Surrogate-model predictions for known or invented materials:

According to ML-DFT (r2SCAN), ZrTaSi2Sn4 (space group P-43m) has a plasma frequency ωp of 4.22 eV.

According to ML-r2SCAN+rVV10, MoS2 monolayer in contact with TaC (100) has an ideal work of separation (unrelaxed) of 0.79 J/m^2.

At the ML model of the study of adsorption in HSE06+D4 (starting from r2SCAN's structures) level, a Mn4Cu15Sb(1 1 1) slab (space group P4/mmm) shows an adsorption energy ΔE_O calculated with HSE06+D4 of -0.07 eV.

At the ML-DFT (r2SCAN) level, YCrOS2 (space group Pnma) (remark: without LO-TO splitting) shows a maximum zone-center phonon frequency (no LO-TO splitting) of 582 cm-1.

According to ML-DFT (r2SCAN), Lu9In4Sb3C4 (space group Cmcm) has a predicted energy band gap of 0.00 eV.

According to ML-r2SCAN+rVV10, the Sr (111)–LaPO4 (001) interface (remark: this method failed a lab check) has a work of separation W_sep of 0.84 J/m^2.

At the ML-r2SCAN+rVV10 with HSE06 band edges level, the rhombohedral AgScO2 (0001)/NaCl-type NaH (100) interface shows a VBO (AgScO2 − NaH) of 1.06 eV.

At the ML-DFT (r2SCAN) level, Pt and Zn on each other's sites in Pt3CuZn2 (space group P4/mmm) (charge: 0) shows a defect formation energy E_form of a closely spaced antisite pair of 0.79 eV.